# Output of a DFT surrogate (not first-principles results)

- monoclinic CuAlInO4 [P2/m]: ML-r²SCAN+U bulk modulus 168 GPa